According to ML-r²SCAN+rVV10 shifted to the HSE06 gap, hexagonal cesium gadolinium sulfide (CsGdS2) [P63/mmc] has a birefringence at long wavelengths of 0.071.